Surrogate-model predictions

bixbyite In2O3 (space group Ia-3), Mg substituting for In and substitutional Be on the In site side by side
functional: ML-estimated HSE06
remark: shallow levels aren't counted
transition level above valence band (+1/0): 0.84 eV

SiGe, ordered as zinc blende (the real alloy is random), As on Si's site next to Re on Si's site
functional: estimated HSE06
equilibrium binding energy at the valence band's top: -0.37 eV

quartz-type GeO2, complex of substitutional Mg on the Ge site and In on the Ge sublattice at nearest-neighbour separation
functional: ML-estimated HSE06
remark: shallow levels aren't counted
0/-1 level, VBM-referenced: 1.87 eV

beta-Ga2O3, W_Ga-O_i complex
functional: ML-estimated HSE06
binding energy for W_Ga(+1) + O_i(0) → W_Ga–O_i(+1): 1.45 eV

monoclinic HfO2, 1NN complex of one Mn atom in an interstitial position with the O vacancy
functional: ML-predicted HSE06
remark: shallow levels aren't counted
energy of the +6/+5 transition above the valence band top: 0.99 eV

HfZrO4 (space group Pc), Sr on the Hf site beside substitutional Na on the Zr sublattice, an ordered alloy
functional: ML-HSE06
binding energy (positive if they attract) (Na_Zr(-3) + Sr_Hf(-2) → Na_Zr–Sr_Hf(-5)): -0.74 eV

wurtzite GaN, first-neighbour pair formed by an extra Be atom between lattice sites and an extra H atom between lattice sites
functional: ML-HSE06
binding energy in the neutral charge state: 2.79 eV

α-Al2O3, Cr_i defect with one Sb atom in place of a host Al atom as its nearest neighbour
functional: ML-estimated HSE06
neutral binding energy: 1.14 eV

SiC (space group F-43m), vacancy-assisted Hf on Si sites (with V_Si) carrying total charge +2, 3C
functional: ML-estimated HSE06
activation energy for migration: 5.95 eV

β-Si3N4, substitutional Zr on the Si site and Li substituting for Si on neighbouring sites
functional: surrogate HSE06
remark: shallow levels aren't counted
energy of the 0/-1 transition above the valence band top: 0.82 eV

rutile SnO2, nearest-neighbor pair of Re at a Sn site and a Hf_Sn substitution
functional: ML-predicted HSE06
energy gain upon Hf_Sn(0) + Re_Sn(+1) → Hf_Sn–Re_Sn(+1): 0.22 eV

bulk 2H-WSe2, one As atom in place of a host W atom with Ti substituting for W as its nearest neighbour
functional: estimated HSE06
binding energy for As_W(0) + Ti_W(0) → As_W–Ti_W(0): 0.42 eV

monoclinic ZrO2 (space group P21/c), nearest-neighbour configuration of substitutional Si on the O site and the Ti_Zr substitutional defect
functional: ML-estimated HSE06
fixed-charge binding energy for Si_O(-2) + Ti_Zr(0) → Si_O–Ti_Zr(-2): 1.03 eV

zinc-blende GaAs, complex of one Be atom in an interstitial position and S substituting for As at nearest-neighbour separation
functional: ML-HSE06
binding energy for E_F pinned at the conduction band's bottom: 0.38 eV

diamond, extra, interstitial Fe atom beside a vacancy on the C site
functional: surrogate HSE06
remark: shallow levels aren't counted
ε(+1/0) above the valence band maximum: 1.6 eV

wurtzite AlN, P_N substitutional defect directly beside Sr on the Al sublattice
functional: ML-predicted HSE06
binding energy when E_F lies at mid-gap: -0.26 eV